ML-r2SCAN meta-GGA predicts that Sb3Ti on amorphous ZrO2 (remark: a learned potential made the glass; this method failed a lab check) has an effective gate work function φ_m,eff of 4.30 eV.
ML-r2SCAN meta-GGA predicts that an AgNb electrode on ZrO₂ (remark: a learned potential made the glass; this method failed a lab check) has an effective gate work function φ_m,eff of 3.91 eV.
ML-r2SCAN meta-GGA gives a Bi₃Ta electrode on ZrO₂ (remark: a learned potential made the glass; this method failed a lab check) an effective gate work function φ_m,eff of 4.35 eV.
ML-r2SCAN meta-GGA gives a MoSc electrode on SiO₂ (remark: a learned potential made the glass; this method failed a lab check) an effective gate work function φ_m,eff of 3.34 eV.